Surrogate-model predictions

estimated HSE06 run on cubic diamond (C), Ge on C's site next to interstitial O finished: energy released by the reaction Ge_C(0) + O_i(0) + h⁺ → Ge_C–O_i(+1) = 0.27 eV
ML-HSE06 run on zinc-blende GaSb, V_Sb-Li_i complex finished: reaction energy gain for v_Sb(+1) + Li_i(+1) → v_Sb–Li_i(+2) = 0.38 eV
ML-estimated HSE06 run on zinc-blende GaAs [F-43m], vacancy of Ga next to interstitial Mn finished: binding energy of the complex formed via v_Ga(-1) + Mn_i(+1) → v_Ga–Mn_i(0) = 2.23 eV
ML-estimated HSE06 run on zinc-blende GaP, F_P substitution paired with a vacancy on the Ga site finished: pair binding energy (F_P(+2) + v_Ga(-2) → F_P–v_Ga(0)) = 2.92 eV
ML-estimated HSE06 run on monoclinic HfO2, first-neighbour pair formed by one Li atom in an interstitial position and one Y atom in place of a host Hf atom finished: binding energy evaluated at the conduction band's bottom = -0.02 eV
ML-HSE06 run on zinc-blende CdTe [F-43m], 1NN complex of As occupying one Te site with Al on the Cd sublattice finished: binding energy evaluated at mid-gap = 0.59 eV
ML-estimated HSE06 run on wurtzite BeO, sodium substituting for beryllium next to substitutional scandium on the beryllium sublattice finished: binding energy (positive if they attract) (between neutral defects) = 7.74 eV
ML-estimated HSE06 run on rutile TiO2 [P42/mnm], nearest-neighbor pair of an extra, interstitial sodium atom and zinc in place of one titanium atom finished: equilibrium binding energy at the host's own trapped hole's level = 0.25 eV